Machine-learning estimates, not calculations

| compound | symmetry | system | method | remark | result |
|---|---|---|---|---|---|
| gallium oxide (Ga2O3) | C2/m, no. 12 | Ga-vacancy-assisted migration of Ga-site Re, β-phase, q=+1 | estimated HSE06 | - | migration barrier 2.94 eV |
| cubic scandium oxide | - | Cl replacing O next to a Sc vacancy | ML-estimated HSE06 | shallow levels aren't counted | (+1/0) thermodynamic transition level above the valence band edge 1.29 eV |
| alpha-Al2O3 | R-3c | Be on Al's site next to F on O's site | estimated HSE06 | - | E_bind for EF = Ev + Eg/2 (isolated defects minus complex) 1.02 eV |
| zinc-blende InP | F-43m | Fe on In's site next to Ga on P's site | ML-HSE06 | shallow levels aren't counted | (−1/−2) thermodynamic transition level above the valence band edge 1.27 eV |
| ceria (CeO2) | Fm-3m | C on O's site next to a vacancy of O | ML-HSE06 | - | E_bind for C_O′′ + V_O^× ⇌ (C_O-V_O)′′ (isolated defects minus complex) 0.3 eV |
| magnesium oxide (MgO) | Fm-3m, no. 225 | F interstitial next to a Na interstitial | estimated HSE06 | - | E_bind for F_i′ + Na_i^• ⇌ (F_i-Na_i)^× (isolated defects minus complex) 0.72 eV |
| diamond (carbon) | - | substitutional Zn dopant next to a H interstitial | ML-HSE06 | - | E_bind for neutral pair from neutral constituents (isolated defects minus complex) 3.31 eV |
| zirconium silicate (ZrSiO4) | I41/amd, no. 141 | Sr_i migration, zircon-type, q=+2 | surrogate r²SCAN | - | migration barrier 0.56 eV |
| wurtzite aluminum nitride | P63mc, no. 186 | As replacing Al next to Ga replacing Al | ML-HSE06 | shallow levels aren't counted | (0/−2) thermodynamic transition level above the valence band edge 4.98 eV |
| baddeleyite-type hafnium oxide | - | Si replacing Hf next to a K interstitial | ML-HSE06 | shallow levels aren't counted | acceptor ionization energy (0/−1) 4.69 eV |
| TiSi2 | Fddd | N migration by the vacancy mechanism, C54, on Si's site, paired with a vacancy of Si | ML-predicted r²SCAN | - | migration barrier 1.3 eV |
| InGaZnO4 | P2/m | Be on In's site next to Nb on Ga's site, an ordered alloy | ML-predicted HSE06 | shallow levels aren't counted | (+2/+1) thermodynamic transition level above the valence band edge 0.18 eV |